Rough figures, taken from calculations and perturbed at random

{"formula": "bixbyite In2O3", "case": "C_O substitution paired with magnesium at an indium site", "xc": "approximate HSE06", "remark": "C_O–Mg_In(+3) has rearranged away from the named sites", "binding energy of the neutral pair [eV]": 2.73}
{"formula": "monoclinic HfO2", "case": "Si_Hf-Cu_i complex", "xc": "approximate HSE06", "binding energy for all-neutral constituents [eV]": 2}
{"formula": "β-Ga2O3", "case": "germanium in place of one gallium atom next to a vacant oxygen site", "xc": "approximate HSE06", "remark": "Ge_Ga–v_O(+3) has rearranged away from the named sites", "stabilization energy of the pair in Ge_Ga(+1) + v_O(+2) → Ge_Ga–v_O(+3) [eV]": -0.03}
{"formula": "4H-SiC", "case": "O on C's site next to interstitial F", "xc": "approximate HSE06", "binding energy (positive if they attract) (Fermi level at the valence band's top) [eV]": 0.86}
{"formula": "zinc-blende GaAs", "sg": "F-43m", "case": "Ga on As's site next to Si on As's site", "xc": "approximate HSE06", "binding energy associated with Ga_As(-1) + Si_As(-1) → Ga_As–Si_As(-2) [eV]": -0.07}
{"formula": "α-quartz SiO2", "case": "nearest-neighbour configuration of the Mg-on-Si substitution and one Cu atom in an interstitial position", "xc": "approximate HSE06", "remark": "Mg_Si–Cu_i can rearrange into a lower defect; the host may rearrange around Mg_Si(0)", "charge-conserving binding energy for Mg_Si(0) + Cu_i(+2) → Mg_Si–Cu_i(+2) [eV]": 1.74}
{"formula": "HfZrO4", "sg": "Pc", "case": "substitutional Ti on the Hf site immediately neighbouring Ga substituting for Hf, an ordered alloy", "xc": "approximate HSE06", "remark": "the host may rearrange around Ga_Hf–Ti_Hf(+2); the host may rearrange around Ga_Hf(+1)", "energy gain upon Ga_Hf(+1) + Ti_Hf(+1) → Ga_Hf–Ti_Hf(+2) [eV]": 0.93}